Estimated by a model fitted to DFT

ML-r2SCAN+rVV10 run on film of PbSe(110) (Fm-3m) on CdSe(11-20) (P6_3mc) finished: ideal work of separation (W_sep) = 0.4 J/m2
ML-r2SCAN+rVV10 run on P4/mbm Mo3B2(100) on Fd-3m LaMg2(111) finished: ideal work of separation (W_sep) = 3.1 J/m2
ML-r2SCAN+rVV10 run on YOF(0001)–Ni(001) interface (remark: this method failed a lab check: a work of adhesion's change between two substrates) finished: separation work = 0.7 J/m2
ML-r2SCAN+rVV10 run on film of SiGe(110) (F-43m) on GdScO3(001) (Pnma) finished: ideal work of separation (W_sep) = 2 J/m2
ML-r2SCAN+rVV10 run on Fm-3m CoSi2(110) on R-3m NaTmS2(0001) (remark: this method failed a lab check: work of separation) finished: ideal work of separation (W_sep) = 0.4 J/m2
ML-r2SCAN+rVV10 run on Cmce Ga(001) on P63/mcm Zr5Si3(10-11) finished: ideal work of separation (W_sep) = 2.8 J/m2
ML-r2SCAN+rVV10 run on film of Pt(110) (Fm-3m) on DyCl3(010) (Cmcm) (remark: this method failed a lab check: work of separation) finished: ideal work of separation (W_sep) = 0.8 J/m2
ML-r2SCAN+rVV10 run on film of GaN(10-10) (P6_3mc) on SrCaSn(100) (Pnma) finished: ideal work of separation (W_sep) = 1.6 J/m2
ML-r2SCAN+rVV10 run on film of TiB2(0001) (P6/mmm) on CrGeTe3(0001) (R-3) (remark: this method failed a lab check: work of separation) finished: ideal work of separation (W_sep) = 2.5 J/m2
ML-r2SCAN+rVV10 run on film of Mo3B2(110) (P4/mbm) on NdOBr(001) (P4/nmm) (remark: this method failed a lab check: work of separation) finished: ideal work of separation (W_sep) = 0.6 J/m2
ML-r2SCAN+rVV10 run on film of PtSi(100) (Pnma) on HfO2(101) (P4_2/nmc) (remark: this method failed a lab check: work of separation) finished: ideal work of separation (W_sep) = 1.9 J/m2
ML-r2SCAN+rVV10 run on film of Mo2N(101) (I4_1/amd) on Pd7Se4(010) (P2_12_12) finished: ideal work of separation (W_sep) = 4 J/m2
ML-r2SCAN+rVV10 run on Pna21 ZnCl2(110) on P4/mbm RbAlF4(100) finished: ideal work of separation (W_sep) = 0.5 J/m2
ML-r2SCAN+rVV10 run on film of NbAs(001) (I4_1md) on Ir2P(110) (Fm-3m) finished: ideal work of separation (W_sep) = 4.6 J/m2
ML-r2SCAN+rVV10 run on film of NbAs(001) (I4_1md) on V2B3(010) (Cmcm) finished: ideal work of separation (W_sep) = 4.6 J/m2
ML-r2SCAN+rVV10 run on film of HoTl(100) (Pm-3m) on RuAl(110) (Pm-3m) finished: ideal work of separation (W_sep) = 3.4 J/m2
ML-r2SCAN+rVV10 run on film of FeAs2(001) (Pnnm) on MgI2(01-11) (P-3m1) finished: ideal work of separation (W_sep) = 0.6 J/m2
ML-r2SCAN+rVV10 run on film of CoSn2(110) (I4/mcm) on TiAl3(001) (I4/mmm) finished: ideal work of separation (W_sep) = 2.5 J/m2
ML-r2SCAN+rVV10 run on P-4m2 AlGaAs2(100) [zincblende (110)] on P4/nmm CaHBr(001) finished: ideal work of separation (W_sep) = 0.2 J/m2
ML-r2SCAN+rVV10 run on LaAlO3(10−14)–La(111) interface (remark: this method failed a lab check: a work of adhesion's change between two substrates) finished: separation work = 2 J/m2
ML-r2SCAN+rVV10 run on film of W(110) (Im-3m) on ZnSb2O6(100) (P4_2/mnm) (remark: this method failed a lab check: work of separation) finished: ideal work of separation (W_sep) = 4.1 J/m2
ML-r2SCAN+rVV10 run on film of PtGe2(010) (Pnnm) on Hf3AlN(010) (Cmcm) finished: ideal work of separation (W_sep) = 3.6 J/m2
ML-r2SCAN+rVV10 run on film of Hf2Si(101) (I4/mcm) on CrSi2(10-10) (P6_222) (remark: this method failed a lab check: work of separation) finished: ideal work of separation (W_sep) = 4.5 J/m2
ML-r2SCAN+rVV10 run on film of BaNb7O9(001) (P4/mmm) on BAs(100) (F-43m) (remark: this method failed a lab check: work of separation) finished: ideal work of separation (W_sep) = 1.3 J/m2